Rough figures, taken from calculations and perturbed at random.

Approximate r²SCAN predicts the transition level above valence band (-2/-3) for Zn on Ga's site next to a vacancy of Ga in zinc-blende GaAs (F-43m) (remark: Zn_Ga–v_Ga can rearrange into a lower defect) to be about 0.1 eV.
The transition level above valence band (-1/-3) that approximate HSE06 assigns to the (In_Sn–Va_Sn) defect complex in α-tin monoxide (P4/nmm) is about 0.5 eV.
Checked the approximate r²SCAN transition level above valence band (+2/0) for the (Sr_Hf–W_Hf) defect complex in monoclinic hafnia (P2₁/c) (remark: the host may rearrange around Sr_Hf–W_Hf(+2)) and got about 0.15 eV.
Q: What is the approximate HSE06 transition level above valence band (+1/0) for the (As_Si–Mg_Si) defect complex in 4H-silicon carbide? A: 0.7 eV.
The approximate r²SCAN number for the transition level above valence band (+2/+1) of Mo on In's site in bixbyite In2O3 (Ia-3) is about 2.0 eV.
